Machine-learning estimates, not calculations

{"compound": "fcc Cu(111) on monoclinic BaBiO3(111)", "method": "ML-r²SCAN+rVV10", "remark": "this method failed a lab check: work of separation", "work of separation [J/m^2]": 1.79}
{"compound": "Fm-3m Ag(100) on Cmcm ZrGe2(021)", "method": "ML-r²SCAN+rVV10", "work of separation [J/m^2]": 1.75}
{"compound": "AlB2-type YbSi2(10-11) on L12 Ni3Si(110)", "method": "ML-r²SCAN+rVV10", "work of separation [J/m^2]": 3.56}
{"compound": "cubic HfPdSn(100) on cubic CaTe(100)", "method": "ML-r²SCAN+rVV10", "work of separation [J/m^2]": 1.59}